Machine-learning estimates, not calculations

Task: estimate the ML-predicted HSE06 hybrid DFT result for vanadium in an interstitial position complexed with chromium in an interstitial position in m-hafnium oxide (remark: shallow levels aren't counted).
Answer: (0/-) acceptor level above the valence band 4.74 eV